These calculated values have been blurred a little, so none is exact

monoclinic HfO2, V_O defect paired with one C atom in place of a host O atom at nearest-neighbour distance | approximate HSE06 (remark: C_O–v_O(+8) may not be converged; C_O–v_O(+6) may not be converged) | ε(+8/+6) − E_V: 1.34 eV
monoclinic ZrO2, scandium atom occupying a zirconium site next to an extra, interstitial hydrogen atom | approximate HSE06 | transition level above valence band (+1/0): 0.44 eV
4H-SiC, vacancy of Si next to interstitial O | approximate HSE06 (remark: v_Si–O_i(0) can rearrange into a lower defect; v_Si–O_i can rearrange into a lower defect) | ε(+1/0) − E_V: 0.57 eV
Hf0.5Zr0.5O2 in hafnia's polar orthorhombic form, with Hf and Zr in alternate (001) planes, 1NN complex of the W_Hf substitutional defect with N substituting for O | approximate HSE06 (remark: a level of N_O–W_Hf may be missing) | location of ε(+3/+1) above the valence band edge: 1.34 eV
corundum (Al2O3), copper atom at an interstitial site | approximate HSE06 | transition level for +2/+1 relative to the VBM: 3.12 eV
β-Ga2O3, Mg_Ga-V_O complex | approximate HSE06 | thermodynamic +1/-1 level above the valence band: 3.36 eV
wurtzite ZnO (space group P63mc), Si_Zn substitution next to a vacancy on the Zn site | approximate HSE06 | thermodynamic charge transition level (+1/0) from the valence band: 1.04 eV
cubic Y2O3 (space group Ia-3), yttrium vacancy | approximate HSE06 (remark: the host may rearrange around v_Y(+2); the host may rearrange around v_Y(+1); a lower state of v_Y(+2) may be missing) | transition level above valence band (+2/+1): 0.39 eV